Crystal & Space group & System & Functional & Migration energy [eV] \\
\hline
tetragonal yttrium copper arsenide (YCu$_4$As$_4$) & P4$_2$/nmc & interstitial As diffusion, path: the easiest & ML-r2SCAN on a learned potential's paths & 0.39 \\